{"compound": "monoclinic N₂H₃Br₃", "space_group": "P2₁/m", "method": "ML-r2SCAN+rVV10", "effective mass of holes [m_0]": 1.3}
{"compound": "BiTh2NbO8", "space_group": "I-42m", "method": "ML-r²SCAN", "estimated energy band gap [eV]": 3.6}
{"compound": "orthorhombic CaTiO₃ (010) deposited on orthorhombic Sb₂Se₃ (100)", "method": "ML-r2SCAN+rVV10", "remark": "this method failed a lab check", "work of separation W_sep [J m⁻²]": 0.4}
{"compound": "Fe₅Si₃/Si (110) interface", "method": "ML-r2SCAN with HSE06 band edges", "remark": "this method failed a lab check", "ΦBn [eV]": 0.5}
{"compound": "tetragonal LaY₃B₂C₃", "space_group": "P4/mmm", "method": "ML-r2SCAN, quasi-harmonic to first order", "αV/3 at 300 K (r2SCAN) [10⁻⁶/K]": 7}
{"compound": "amorphous Ta38La32Al30 oxide", "method": "ML-r2SCAN+rVV10", "remark": "a learned potential made the glass", "energy of formation from the elements [eV atom⁻¹]": -3.4}
{"compound": "monoclinic SrV₄Ru₅", "space_group": "Cm", "method": "ML-r²SCAN", "bulk elastic modulus [GPa]": 156}
{"compound": "tetragonal CaGa₂Ge₂", "space_group": "I4/mmm", "method": "ML-r²SCAN", "intraband plasma frequency [eV]": 5.9}